## CrSi31O64 (C2)
ML-r2SCAN meta-GGA results
valence-band hole effective mass: 29 m0

## In0.8125Ga0.1875As0.8125Sb0.1875/AlAs0.1875Sb0.8125 on InP(001)
ML-HSE06 + SOC results
remark: this method failed a lab check
ΔE_c (second layer relative to the first layer): 1.0 eV

## antimony (R-3m), dilute Ga impurity
ML-r2SCAN+rVV10 results
solution energy referenced to the solute's elemental chemical potential: 0.2 eV

## In4Mn5 (C2/m)
ML-r2SCAN meta-GGA results
estimated band gap: 0.0 eV

## C22H30CuN4O14S2 (P-1)
ML-r2SCAN+rVV10 results
estimated band gap: 1.7 eV

## Y6Mg3O2N2Se6F2 (P-1)
ML-r2SCAN+rVV10 results
conduction-band effective mass: 1.2 m0

## Li3UO4 (I4/mmm)
ML-r2SCAN+U results
conduction-band effective mass: 3 m0

## Rb5CsCl6 (P4/nmm)
ML-r2SCAN+rVV10 results
estimated band gap: 5.5 eV

## a-Si23.6Y11.6O64.7
ML-HSE06 hybrid DFT results
remark: a learned potential made the glass
estimated E_g including tail states: 5.8 eV

## Zn3Al2Se6 (C2), point defect Vac_Se, growth conditions most conducive to defect formation
ML-r2SCAN+rVV10 with HSE06 band edges results
remark: further charges may be stable
midgap formation energy: 2.1 eV

## Re6NiIr (P-6m2)
ML-r2SCAN meta-GGA results
estimated band gap: 0.0 eV

## YMgRu2 (P4/mmm), (100) surface
ML-r2SCAN+rVV10 results
γ_surf: 1.7 J/m²